{"formula": "amorphous SiO2/HfO2 with an oxide layer of 50% Rb and 50% P", "xc": "ML-r2SCAN meta-GGA", "remark": "a learned potential made the glass; this method failed a lab check; the HfO2 is largely crystalline", "V_t shift [V]": -1.205}
{"formula": "amorphous SiO2/HfO2 with an oxide layer of 50% Po and 50% In", "xc": "ML-r2SCAN meta-GGA", "remark": "a learned potential made the glass; this method failed a lab check; the HfO2 is largely crystalline", "V_t shift [V]": -0.586}
{"formula": "amorphous SiO2/HfO2 with a mixed-oxide dipole layer (50% Mg, 50% Yb)", "xc": "ML-r2SCAN meta-GGA", "remark": "a learned potential made the glass; this method failed a lab check; the HfO2 is largely crystalline", "V_t shift [V]": -0.306}
{"formula": "amorphous SiO2/HfO2 with a mixed-oxide dipole layer (50% P, 50% Zr)", "xc": "ML-r2SCAN meta-GGA", "remark": "a learned potential made the glass; this method failed a lab check; the HfO2 is largely crystalline", "V_t shift [V]": -0.293}
{"formula": "amorphous SiO2/HfO2 with a mixed-oxide dipole layer (75% Ce, 25% Nb)", "xc": "ML-r2SCAN meta-GGA", "remark": "a learned potential made the glass; this method failed a lab check; the HfO2 is largely crystalline", "V_t shift [V]": -0.467}
{"formula": "amorphous SiO2/HfO2 with a mixed-oxide dipole layer (75% B, 25% Y)", "xc": "ML-r2SCAN meta-GGA", "remark": "a learned potential made the glass; this method failed a lab check; the HfO2 is largely crystalline", "V_t shift [V]": -0.229}
{"formula": "amorphous SiO2/HfO2 with a mixed-oxide dipole layer (75% Al, 25% Gd)", "xc": "ML-r2SCAN meta-GGA", "remark": "a learned potential made the glass; this method failed a lab check; the HfO2 is largely crystalline", "V_t shift [V]": -0.046}
{"formula": "amorphous SiO2/HfO2 interface with 10.9×10¹⁴ cations per cm² (50% Rb, 50% Sc) added as an oxide layer", "xc": "ML-r2SCAN meta-GGA", "remark": "a learned potential made the glass; this method failed a lab check; the HfO2 is largely crystalline", "V_t shift [V]": -1.138}
{"formula": "amorphous SiO2/HfO2 with a mixed-oxide dipole layer (75% Sr, 25% Te)", "xc": "ML-r2SCAN meta-GGA", "remark": "a learned potential made the glass; this method failed a lab check; the HfO2 is largely crystalline", "V_t shift [V]": -1.024}
{"formula": "amorphous SiO2/HfO2 with a mixed-oxide dipole layer (50% Ac, 50% Bi)", "xc": "ML-r2SCAN meta-GGA", "remark": "a learned potential made the glass; this method failed a lab check; the HfO2 is largely crystalline", "V_t shift [V]": -0.757}
{"formula": "amorphous SiO2/HfO2 with a mixed-oxide dipole layer (75% Ga, 25% P)", "xc": "ML-r2SCAN meta-GGA", "remark": "a learned potential made the glass; this method failed a lab check; the HfO2 is largely crystalline", "V_t shift [V]": -0.002}
{"formula": "amorphous SiO2/HfO2 with a mixed-oxide dipole layer (75% Lu, 25% W)", "xc": "ML-r2SCAN meta-GGA", "remark": "a learned potential made the glass; this method failed a lab check; the HfO2 is largely crystalline", "V_t shift [V]": -0.121}
{"formula": "TbO_x-inserted amorphous SiO2/HfO2 at a cation dose of 10.9×10¹⁴ cm⁻²", "xc": "ML-r2SCAN meta-GGA", "remark": "a learned potential made the glass; this method failed a lab check; the HfO2 is largely crystalline", "V_t shift [V]": -0.410}
{"formula": "amorphous SiO2/HfO2 with a mixed-oxide dipole layer (75% Cs, 25% Mg)", "xc": "ML-r2SCAN meta-GGA", "remark": "a learned potential made the glass; this method failed a lab check; the HfO2 is largely crystalline", "V_t shift [V]": -1.871}
{"formula": "amorphous SiO2/HfO2 with a mixed-oxide dipole layer (50% Ga, 50% Gd)", "xc": "ML-r2SCAN meta-GGA", "remark": "a learned potential made the glass; this method failed a lab check; the HfO2 is largely crystalline", "V_t shift [V]": -0.207}
{"formula": "amorphous SiO2/HfO2 with a mixed-oxide dipole layer (50% C, 50% Dy)", "xc": "ML-r2SCAN meta-GGA", "remark": "a learned potential made the glass; this method failed a lab check; the HfO2 is largely crystalline", "V_t shift [V]": -0.403}
{"formula": "amorphous SiO2/HfO2 with a mixed-oxide dipole layer (50% P, 50% Te)", "xc": "ML-r2SCAN meta-GGA", "remark": "a learned potential made the glass; this method failed a lab check; the HfO2 is largely crystalline", "V_t shift [V]": -0.854}
{"formula": "amorphous SiO2/HfO2 with a mixed-oxide dipole layer (50% Nb, 50% Pr)", "xc": "ML-r2SCAN meta-GGA", "remark": "a learned potential made the glass; this method failed a lab check; the HfO2 is largely crystalline", "V_t shift [V]": -0.338}
{"formula": "amorphous SiO2/HfO2 with a mixed-oxide dipole layer (75% Tc, 25% Ge)", "xc": "ML-r2SCAN meta-GGA", "remark": "a learned potential made the glass; this method failed a lab check; the HfO2 is largely crystalline", "V_t shift [V]": -0.160}
{"formula": "amorphous SiO2/HfO2 with a mixed-oxide dipole layer (75% Mg, 25% Sc)", "xc": "ML-r2SCAN meta-GGA", "remark": "a learned potential made the glass; this method failed a lab check; the HfO2 is largely crystalline", "V_t shift [V]": -0.312}
{"formula": "amorphous SiO2/HfO2 with a mixed-oxide dipole layer (50% Na, 50% Zn)", "xc": "ML-r2SCAN meta-GGA", "remark": "a learned potential made the glass; this method failed a lab check; the HfO2 is largely crystalline", "V_t shift [V]": -1.082}
{"formula": "amorphous SiO2/HfO2 with a mixed-oxide dipole layer (75% Nd, 25% Y)", "xc": "ML-r2SCAN meta-GGA", "remark": "a learned potential made the glass; this method failed a lab check; the HfO2 is largely crystalline", "V_t shift [V]": -0.545}
{"formula": "amorphous SiO2/HfO2 with an oxide layer of 50% B and 50% Be", "xc": "ML-r2SCAN meta-GGA", "remark": "a learned potential made the glass; this method failed a lab check; the HfO2 is largely crystalline", "V_t shift [V]": 0.005}
{"formula": "amorphous SiO2/HfO2 with a mixed-oxide dipole layer (75% Gd, 25% Ho)", "xc": "ML-r2SCAN meta-GGA", "remark": "a learned potential made the glass; this method failed a lab check; the HfO2 is largely crystalline", "V_t shift [V]": -0.419}